# Neural-network predictions for known or invented materials (not simulated directly)

ML-DFT (r2SCAN) run on SrMg2ScPd4 in R-3m (remark: probably metallic, and in good metals electrons carry most of the heat) finished: minimum lattice thermal conductivity = 0.58 W/(m·K)
ML-r²SCAN+U+rVV10 run on triclinic Hf₂Ni₃Sb₂F₂₄ in P1̄, triclinic finished: minimum lattice thermal conductivity = 0.9 W/(m·K)
ML-DFT (r2SCAN) run on tetragonal Pd₄Rh₄Sn in I4/mmm, tetragonal (remark: probably metallic, and in good metals electrons carry most of the heat) finished: minimum lattice thermal conductivity = 0.9 W/(m·K)
ML-DFT (r2SCAN) run on orthorhombic Sc₃RhAg₂ in Cmmm, orthorhombic (remark: probably metallic, and in good metals electrons carry most of the heat) finished: minimum lattice thermal conductivity = 0.72 W/(m·K)
ML-DFT (r2SCAN) run on hexagonal Pt₃B in P6₃22, hexagonal (remark: probably metallic, and in good metals electrons carry most of the heat) finished: minimum lattice thermal conductivity = 0.67 W/(m·K)
ML-DFT (r2SCAN) run on Mg2ZrTiAl2Co2 in R-3m (remark: probably metallic, and in good metals electrons carry most of the heat) finished: minimum lattice thermal conductivity = 1.2 W/(m·K)
ML-DFT (r2SCAN) run on rhombohedral Sc₈C₃O₄N in R3̄m, rhombohedral (remark: probably metallic, and in good metals electrons carry most of the heat) finished: minimum lattice thermal conductivity = 2.3 W/(m·K)
ML-DFT (r2SCAN) run on rhombohedral Ba₂Al₁₀ZnCd₂ in R3̄m, rhombohedral (remark: probably metallic, and in good metals electrons carry most of the heat) finished: minimum lattice thermal conductivity = 0.72 W/(m·K)
ML-DFT (r2SCAN) run on tetragonal B₂NiAl₃ in P4/mmm, tetragonal (remark: probably metallic, and in good metals electrons carry most of the heat) finished: minimum lattice thermal conductivity = 2.2 W/(m·K)
ML-r²SCAN+U run on orthorhombic Nd₄Ni₃VO₁₂ in Imma, orthorhombic finished: minimum lattice thermal conductivity = 1.4 W/(m·K)
ML-DFT (r2SCAN) run on triclinic PrNbAgAs₃ in P1̄, triclinic (remark: probably metallic, and in good metals electrons carry most of the heat) finished: minimum lattice thermal conductivity = 0.67 W/(m·K)
ML-r²SCAN+rVV10 run on Ho6RhGa2 in P-62m (remark: probably metallic, and in good metals electrons carry most of the heat) finished: minimum lattice thermal conductivity = 0.45 W/(m·K)
ML-DFT (r2SCAN) run on trigonal potassium tellurate(IV) in P3̄m1, trigonal finished: minimum lattice thermal conductivity = 0.58 W/(m·K)
ML-r²SCAN+rVV10 run on tetragonal LiAg₂SbSe₄ in I4̄, tetragonal finished: minimum lattice thermal conductivity = 0.38 W/(m·K)
ML-DFT (r2SCAN) run on hexagonal Ta₄AuSi₂S in P6̄m2, hexagonal (remark: probably metallic, and in good metals electrons carry most of the heat) finished: minimum lattice thermal conductivity = 0.83 W/(m·K)
ML-DFT (r2SCAN) run on cubic PbSb₂ in Pa3̄, cubic (remark: probably metallic, and in good metals electrons carry most of the heat) finished: minimum lattice thermal conductivity = 0.30 W/(m·K)